{"compound": "a-Ge0.73Sn0.17Ga0.1O1.95", "method": "ML-r2SCAN+rVV10", "remark": "a learned potential made the glass", "mass density (ρ) [g/cm³]": 4.30}